- hexagonal Ta₅N₆(101̄0)/cubic AlP(100) stack: ML-r2SCAN+rVV10 (remark: this method failed a lab check) work of interfacial separation 2.92 J m⁻²
- P63/mmc Ru(10-10) on Fm-3m CdO(100): ML-r2SCAN+rVV10 (remark: this method failed a lab check) work of interfacial separation 2.00 J m⁻²